Formula & Space group & Method & Result \\
\hline
TiTa(NO4)3 & R3c & ML-r2SCAN meta-GGA & static εr 13.3 \\
CoMgCuO₃ & C2, monoclinic & ML-r²SCAN+U & effective hole mass 3.07 m0 \\